These calculated values have been blurred a little, so none is exact

Within approximate HSE06, an O_N substitution next to a vacant N site in wurtzite GaN [P63mc] is found to have a pair binding energy (O_N(+1) + v_N(+1) → O_N–v_N(+2)) of -0.12 eV. Within approximate HSE06, the In monovacancy directly beside Sn substituting for In in zinc-blende InP (remark: Sn_In–v_In(+1) can rearrange into a lower defect; Sn_In–v_In can rearrange into a lower defect; v_In(0) can rearrange into a lower defect; the host may rearrange around v_In(0); v_In can rearrange into a lower defect) is found to have a binding energy of the complex formed via Sn_In(+1) + v_In(0) → Sn_In–v_In(+1) of 0.33 eV. A N atom occupying an O site next to a P atom occupying a Si site in hafnon, HfSiO4 was studied in approximate HSE06, where its binding energy (attraction positive) for N_O(-1) + P_Si(+1) → N_O–P_Si(0) equals 0.92 eV. N on O's site next to Ti on Zr's site in m-ZrO2 was studied in approximate HSE06, where its reaction energy gain for N_O(-1) + Ti_Zr(0) → N_O–Ti_Zr(-1) equals 0.02 eV. Nitrogen substituting for oxygen next to nitrogen in place of one oxygen atom in bixbyite Y2O3 was studied in approximate HSE06 (remark: N_O–N_O(+4) may not be converged; the host may rearrange around N_O–N_O(+4)), where its pair binding energy at total charge +4 equals 2.98 eV. Within approximate HSE06, a Be atom occupying a C site next to a vacant C site in C [Fd-3m] is found to have a binding energy (positive if they attract) (Be_C(-1) + v_C(0) → Be_C–v_C(-1)) of 3.77 eV. The 1NN complex of substitutional Al on the Zn site with N occupying one Te site in zinc-blende ZnTe was studied in approximate HSE06, where its pair binding energy at total charge 0 equals 0.85 eV. Ge on Al's site next to S on N's site in wurtzite AlN [P63mc] was studied in approximate HSE06, where its binding energy (positive if they attract) (Ge_Al(-1) + S_N(0) → Ge_Al–S_N(-1)) equals 0.92 eV. Mg on Si's site next to Sn on Si's site in α-quartz SiO2 was studied in approximate HSE06 (remark: the host may rearrange around Mg_Si–Sn_Si(+2); the host may rearrange around Mg_Si(+1); a lower state of Mg_Si(+1) may be missing), where its binding energy (positive if they attract) (Mg_Si(+1) + Sn_Si(0) + h⁺ → Mg_Si–Sn_Si(+2)) equals 0.82 eV. A nearest-neighbor pair of an oxygen vacancy and zirconium substituting for lanthanum in hexagonal La2O3 was studied in approximate HSE06, where its charge-conserving binding energy for Zr_La(+1) + v_O(+2) → Zr_La–v_O(+3) equals 0.4 eV. Within approximate HSE06, substitutional Ga on the Si site with the C_i defect as its nearest neighbour in silicon is found to have a binding energy for Ga_Si(-1) + C_i(+1) → Ga_Si–C_i(0) of 0.57 eV. Within approximate HSE06, the Cl_O-F_O pair in wurtzite ZnO is found to have a binding energy, neutral complex from neutral partners of -0.38 eV. Within approximate HSE06, a complex of Ta on the Hf site and the Hf vacancy in HfZrO4 [Pc] (an ordered alloy) (remark: v_Hf can rearrange into a lower defect) is found to have a binding energy associated with Ta_Hf(+1) + v_Hf(-2) → Ta_Hf–v_Hf(-1) of 0.35 eV. The Si-on-Ga substitution paired with a vacancy left by a missing Ga atom at nearest-neighbour distance in zinc-blende GaP [F-43m] was studied in approximate HSE06 (remark: Si_Ga–v_Ga can rearrange into a lower defect; v_Ga can rearrange into a lower defect), where its energy gain upon Si_Ga(+1) + v_Ga(-1) → Si_Ga–v_Ga(0) equals 0.86 eV. A H atom at an interstitial site beside a H atom at an interstitial site in rutile SnO2 was studied in approximate HSE06, where its binding energy with the Fermi level at mid-gap equals -0.33 eV. Within approximate HSE06, Zn on Ga's site next to a vacancy of Ga in zinc-blende GaSb [F-43m] is found to have a binding energy of the complex formed via Zn_Ga(-1) + v_Ga(-2) → Zn_Ga–v_Ga(-3) of -0.43 eV. Within approximate HSE06, a Ga_Ge substitution next to substitutional N on the O sublattice in rutile GeO2 [P42/mnm] is found to have a binding energy of the -2 complex of -0.61 eV. Within approximate HSE06, substitutional Y on the Sn sublattice next to Y at a Sn site in alpha-SnO [P4/nmm] is found to have a binding energy associated with Y_Sn(+1) + Y_Sn(+1) → Y_Sn–Y_Sn(+2) of 0.11 eV. The 1NN complex of the C_i defect with the C interstitial in 4H-SiC was studied in approximate HSE06, where its binding energy of the complex formed via C_i(+1) + C_i(+1) → C_i–C_i(+2) equals 3.3 eV. Within approximate HSE06, a complex of a B atom occupying a Ga site and a vacancy on the As site in zinc-blende GaAs [F-43m] (remark: B_Ga–v_As can rearrange into a lower defect; v_As can rearrange into a lower defect) is found to have a binding energy (positive if they attract) (B_Ga(0) + v_As(+1) → B_Ga–v_As(+1)) of -0.38 eV. Within approximate HSE06, a nearest-neighbor pair of silicon in place of one scandium atom and fluorine on the oxygen site in bixbyite Sc2O3 is found to have a pair binding energy (F_O(+1) + Si_Sc(-1) → F_O–Si_Sc(0)) of 0.99 eV. Within approximate HSE06, the Mg_Al-Y_Al pair in sapphire (Al2O3) is found to have a E_B (neutral) of 0.43 eV. Within approximate HSE06, Li on the Zn site paired with Mg on the Zn site in InGaZnO4 [P2/m] (an ordered alloy) is found to have a binding energy (positive if they attract) (between neutral defects) of 0.19 eV. Within approximate HSE06, Nb on Hf's site next to Y on Hf's site in monoclinic HfO2 is found to have a binding energy (positive if they attract) (Nb_Hf(0) + Y_Hf(-1) → Nb_Hf–Y_Hf(-1)) of -0.13 eV.